Estimated by a model fitted to DFT

* LaInO$_3$(100) [Pnma]/Na$_2$S$_5$(110) [Pnma]: ML-r2SCAN+rVV10 ideal work of separation 0.7 J/m2
* NbSe$_2$(0001) [P6$_3$/mmc]/Cu(110) [Fm$\bar{3}$m]: ML-r2SCAN+rVV10 ideal work of separation 1.6 J/m2
* HfRu(110) [Pm$\bar{3}$m]/Na$_2$HgO$_2$(001) [I4/mmm]: ML-r2SCAN+rVV10 (remark: this method failed a lab check: work of separation) ideal work of separation 1.8 J/m2
* ErMg(111) [Pm$\bar{3}$m]/Na$_3$Sb(0001) [P6$_3$/mmc]: ML-r2SCAN+rVV10 (remark: this method failed a lab check: work of separation) ideal work of separation 1.1 J/m2
* Lu(0001) [P6$_3$/mmc]/PbS(100) [Fm$\bar{3}$m]: ML-r2SCAN+rVV10 (remark: this method failed a lab check: work of separation) ideal work of separation 2.6 J/m2
* CaAg(010) [Cmcm]/Hf$_5$Al$_3$N(0001) [P6$_3$/mcm]: ML-r2SCAN+rVV10 ideal work of separation 1.9 J/m2
* Cu$_2$MgSiSe$_4$(110) [Pmn2$_1$]/AlGaN$_2$(110) [Pmc2$_1$] [wurtzite (10-10)]: ML-r2SCAN+rVV10 ideal work of separation 0.9 J/m2
* NiAl(110) on a TiO$_2$(101) (anatase structure) substrate: ML-r2SCAN+rVV10 (remark: this method failed a lab check: a work of adhesion's change between two substrates) ideal work of separation 0.9 J/m2
* MoO$_2$(100) [P4$_2$/mnm]/Zr$_2$Se(100) [Pnnm]: ML-r2SCAN+rVV10 ideal work of separation 1.5 J/m2
* Y$_2$C$_3$(110) [I$\bar{4}$3d]/W$_5$Si$_3$(110) [I4/mcm]: ML-r2SCAN+rVV10 ideal work of separation 2.8 J/m2
* MgO(100) [Fm$\bar{3}$m]/Ba$_2$MgWO$_6$(100) [Fm$\bar{3}$m]: ML-r2SCAN+rVV10 ideal work of separation 2.1 J/m2
* Nb$_3$B$_4$(101) [Immm]/Zr$_2$Se(100) [Pnnm]: ML-r2SCAN+rVV10 ideal work of separation 2.4 J/m2
* AgAlS$_2$(101) [I$\bar{4}$2d]/CdS(110) [F$\bar{4}$3m]: ML-r2SCAN+rVV10 ideal work of separation 0.9 J/m2
* P63/mcm Ta5N6(0001) on P-31m Ta2N(0001): ML-r2SCAN+rVV10 ideal work of separation 3.4 J/m2
* ZnCN$_2$(110) [I$\bar{4}$2d]/RbErO$_2$(10$\bar{1}$4) [R$\bar{3}$m]: ML-r2SCAN+rVV10 ideal work of separation 0.8 J/m2
* Si$_2$CN$_4$(100) [Aea2]/RuGe(110) [P2$_1$3]: ML-r2SCAN+rVV10 ideal work of separation 1.3 J/m2
* BaAg$_5$(11$\bar{2}$1) [P6/mmm]/NbAs(001) [I4$_1$md]: ML-r2SCAN+rVV10 ideal work of separation 2.3 J/m2
* Cu(111) on an OsB$_2$(210) (ruthenium diboride structure) substrate: ML-r2SCAN+rVV10 (remark: this method has passed no lab check, and failed one on pairs that react) ideal work of separation 3.2 J/m2
* PdAs$_2$(100) [Pa$\bar{3}$]/BaAg$_5$(10$\bar{1}$0) [P6/mmm]: ML-r2SCAN+rVV10 ideal work of separation 1.9 J/m2
* Ti$_3$AlC$_2$(0001) [P6$_3$/mmc]/Ba$_2$CaWO$_6$(101) [I4/m]: ML-r2SCAN+rVV10 (remark: this method failed a lab check: work of separation) ideal work of separation 0.8 J/m2
* AgMg(110) on a MgB$_2$(10$\bar{1}$1) (aluminium diboride structure) substrate: ML-r2SCAN+rVV10 (remark: this method has passed no lab check, and failed one on pairs that react) ideal work of separation 1.8 J/m2
* P213 RhSi(110) on F-43m InP(110): ML-r2SCAN+rVV10 (remark: this method failed a lab check: work of separation) ideal work of separation 1.4 J/m2
* NbB$_2$(10$\bar{1}$1) [P6/mmm]/LaYO$_3$(001) [Pnma]: ML-r2SCAN+rVV10 (remark: this method failed a lab check: work of separation) ideal work of separation 1.6 J/m2
* ThOTe(001) [P4/nmm]/SrMg$_2$Sb$_2$(0001) [P$\bar{3}$m1]: ML-r2SCAN+rVV10 ideal work of separation 0.4 J/m2